Estimated by a model fitted to DFT

{"compound": "fluorite-type CoSi2", "system": "vacancy-assisted diffusion of substitutional molybdenum on silicon sites", "method": "ML-estimated r²SCAN", "migration barrier [eV]": 2.02}
{"compound": "bixbyite In2O3", "system": "lithium–beryllium complex (Li_i–Be_In)", "method": "ML-HSE06", "binding energy E_b (Fermi level in the middle of the gap, positive = bound) [eV]": 0.98}
{"compound": "diamond-cubic C", "system": "interstitial sulfur diffusion, +1 charge state", "method": "surrogate r²SCAN", "migration barrier [eV]": 2.61}
{"compound": "monoclinic HfO2", "space_group": "P21/c", "system": "iron–arsenic complex (Fe_i–As_O)", "method": "estimated HSE06", "binding energy E_b (As_O^1+ + Fe_i^2+ → (As_O-Fe_i)^3+, positive = bound) [eV]": 0.88}
{"compound": "c-Si", "system": "fluorine–fluorine complex (F_i–F_Si)", "method": "surrogate HSE06", "binding energy E_b (F_Si^0 + F_i^1+ → (F_Si-F_i)^1+, positive = bound) [eV]": 2.67}
{"compound": "CaF2", "space_group": "Fm-3m", "system": "oxygen–aluminum complex (OF–AlCa)", "method": "ML-HSE06", "binding energy E_b (Al_Ca^1- + O_F^1- → (Al_Ca-O_F)^2-, positive = bound) [eV]": 0.15}
{"compound": "zinc-blende AlAs", "space_group": "F-43m", "system": "Se on As's site next to interstitial Cu", "method": "surrogate HSE06", "binding energy E_b (Se_As^1+ + Cu_i^1+ → (Se_As-Cu_i)^2+, positive = bound) [eV]": -0.36}
{"compound": "zinc-blende CdTe", "system": "interstitial carbon diffusion, -1 charge state", "method": "estimated r²SCAN", "migration barrier [eV]": 0.74}